Estimates for ideal, clean interfaces

Crystal  Functional  Remark  Work of separation [J/m2]
LaOF (001)/ZnSnAs<sub>2</sub> (100) junction  surrogate r2SCAN+rVV10  -  0.88
Fe<sub>3</sub>Al (100)/PdS (001) junction  surrogate r2SCAN+rVV10  this method failed a lab check: work of separation  3.29
MoP<sub>2</sub> (010)/Zr<sub>3</sub>AlN (001) junction  surrogate r2SCAN+rVV10  -  2.64
GdNbO<sub>4</sub> (110)/CaCN<sub>2</sub> (11-20) junction  surrogate r2SCAN+rVV10  -  1.2
P213 PtAl(110) on P4/nmm PbBrF(001)  surrogate r2SCAN+rVV10  this method failed a lab check: work of separation  0.56
Mo<sub>3</sub>B<sub>2</sub> (100)/NbIr (110) junction  surrogate r2SCAN+rVV10  -  5.33
ScPd<sub>3</sub> (100)/AuSn<sub>4</sub> (010) junction  surrogate r2SCAN+rVV10  -  2.71
V<sub>3</sub>B<sub>2</sub> (100)/LaZn (110) junction  surrogate r2SCAN+rVV10  -  3.17
Ti<sub>2</sub>GaN (0001)/Rb<sub>2</sub>Te (111) junction  surrogate r2SCAN+rVV10  this method failed a lab check: work of separation  1
Zr<sub>3</sub>AlN (001)/InP (110) junction  surrogate r2SCAN+rVV10  this method failed a lab check: work of separation  2.2
Fe<sub>3</sub>C (010)/rhombohedral Ga<sub>2</sub>O<sub>3</sub> (10-11) junction  surrogate r2SCAN+rVV10  this method failed a lab check: work of separation  2.87
ScPt<sub>3</sub> (111)/Bi<sub>2</sub>Te<sub>2</sub>Se (0001) junction  surrogate r2SCAN+rVV10  this method failed a lab check: work of separation  1.32
LaOS (201)/As<sub>2</sub>SO<sub>6</sub> (001) junction  surrogate r2SCAN+rVV10  -  0.49
Ni (100)/Cu<sub>2</sub>CdGeSe<sub>4</sub> (001) junction  surrogate r2SCAN+rVV10  this method failed a lab check: work of separation  2.32
Co (0001)/MoSi-terminated Mo<sub>3</sub>Si (001) (A15 type)  surrogate r2SCAN+rVV10  this method has passed no lab check, and failed one on pairs that react  4.48
Ti<sub>2</sub>GaC (0001)/Hf<sub>5</sub>Si<sub>3</sub> (0001) junction  surrogate r2SCAN+rVV10  -  4.31
Zr(0001) on Y2SiO5(001) (X2 oxyorthosilicate structure)  surrogate r2SCAN+rVV10  this method failed a lab check: a work of adhesion's change between two substrates  1.71
Y<sub>3</sub>Ge<sub>5</sub> (001)/SrTiO<sub>3</sub> (100) junction  surrogate r2SCAN+rVV10  this method failed a lab check: work of separation  1.13
ThN (100)/InSe (0001) (P6<sub>3</sub>/mmc) junction  surrogate r2SCAN+rVV10  this method failed a lab check: work of separation  1.29
Fm-3m YB12(100) on I4/mmm WSi2(001)  surrogate r2SCAN+rVV10  -  3.36
TbHg (110)/Cu<sub>3</sub>Ge (100) junction  surrogate r2SCAN+rVV10  -  2.29
I4/m Ta4N5(001) on P4/nmm TaMoN(001)  surrogate r2SCAN+rVV10  -  1.87
Au (111)/Ti-terminated Ti<sub>5</sub>Si<sub>3</sub> (10−11) (Mn5Si3 type)  surrogate r2SCAN+rVV10  this method has passed no lab check, and failed one on pairs that react  3.2
YSi (010)/Cu<sub>2</sub>HgSiS<sub>4</sub> (010) junction  surrogate r2SCAN+rVV10  this method failed a lab check: work of separation  1.48
YB<sub>12</sub> (111)/Y<sub>2</sub>C (0001) junction  surrogate r2SCAN+rVV10  -  4.3
Nb (110)/TiN (100) junction  surrogate r2SCAN+rVV10  -  2.74
Pnma Co2Si(001) on R-3m PdCoO2(0001)  surrogate r2SCAN+rVV10  -  4.9
Er<sub>2</sub>O<sub>2</sub>Se (01-11)/GdNbO<sub>4</sub> (010) junction  surrogate r2SCAN+rVV10  -  0.88
Co<sub>2</sub>MnAl (100)/ZnIn<sub>2</sub>Se<sub>4</sub> (100) junction  surrogate r2SCAN+rVV10  this method failed a lab check: work of separation  1.89
Pmn21 Cu2MgSiS4(010) on Fm-3m CaTe(100)  surrogate r2SCAN+rVV10  -  0.37
TiGa<sub>3</sub> (101)/CuAl<sub>2</sub> (110) junction  surrogate r2SCAN+rVV10  -  2.47
Ti<sub>2</sub>N (110)/NdPdBi (110) junction  surrogate r2SCAN+rVV10  this method failed a lab check: work of separation  2.69